CuCo3Cr3TeCl23 (P-1) by ML-r2SCAN+U+rVV10 => mean electron effective mass 14 electron masses
Ge(SH3)2(OH)Cl·H2O (P2_1/c) by ML-r2SCAN+rVV10 => mean electron effective mass 1.2 electron masses
PdC6N4H8Cl2 (P-1) by ML-r2SCAN+rVV10 => mean electron effective mass 6 electron masses
CsCaCuH4 (P1) by ML-r2SCAN => mean electron effective mass 0.8 electron masses
Rb2LiCe3S6 (C2/m) by ML-r2SCAN => mean electron effective mass 2.1 electron masses
Ge5Ir2Se4O4 (P-1) by ML-HSE06 + spin-orbit coupling => mean electron effective mass 0.6 electron masses
ordered BaIn1.5Ga0.5P2 (P3m1) by ML-r2SCAN+rVV10 => mean electron effective mass 0.23 electron masses
Al3Ba5F19 (P1) by ML-r2SCAN => mean electron effective mass 0.6 electron masses
Be2ZnSe3 (P6_3mc) by ML-HSE06 with spin-orbit coupling where it matters, over all directions => mean electron effective mass 0.4 electron masses
Mo2CuO4 (Cm) by ML-r2SCAN+U => mean electron effective mass 4 electron masses
Al2PbSr3Sb2O12 (P-4m2) by ML-r2SCAN => mean electron effective mass 0.5 electron masses
ScMnO3 (Cm) by ML-r2SCAN+rVV10 => mean electron effective mass 2.0 electron masses